Estimates, from a fitted model

For each compound: ML-estimated mean atomic volume [Å³ per atom]; ML-estimated energy of formation [eV/atom]; ML-estimated room-temperature thermal conductivity [W m⁻¹ K⁻¹]
AuSnAl 21.0 -0.29 37
GaSrB4H3O10 9.69 -2.4 2.2
ReTi15O32 (P-4m2, tetragonal) 11.00 -3.2 5.8
Pd12Er2As7 (P-6, hexagonal) 16.28 -0.67 6.3
HgSb2H3I2O4 18.89 -0.9 0.79
Sm4S3I6 34.9 -2.0 0.73
MgH2CSeO3F 12.17 -1.6 1.6
TaP0.97N0.03O5 14.08 -2.8 4.6